Surrogate-model predictions

| crystal | theory | remark | ideal work of separation [J/m^2] |
|---|---|---|---|
| AlAs(110) on SnO2(110) | ML-estimated r²SCAN+rVV10 | - | 1.6 |
| PrB6(111) on Na2O(111) | ML-estimated r²SCAN+rVV10 | this method failed a lab check: work of separation | 0.7 |
| VB2(10-12) on PtSi(101) | ML-estimated r²SCAN+rVV10 | - | 3.2 |
| I41/amd Sn(110) on Fm-3m Al(100) | ML-estimated r²SCAN+rVV10 | - | 1.3 |
| Pm-3m Ti3AlC(100) on P63/mmc PtSn(10-11) | ML-estimated r²SCAN+rVV10 | - | 3.7 |
| Cmcm Y3Ge4(001) on Fm-3m ZrB12(100) | ML-estimated r²SCAN+rVV10 | - | 2.6 |
| V3Sb(100) on ZnAl2Se4(100) | ML-estimated r²SCAN+rVV10 | this method failed a lab check: work of separation | 1.6 |
| MgB2(10-11) on TiRe(111) | ML-estimated r²SCAN+rVV10 | - | 3.9 |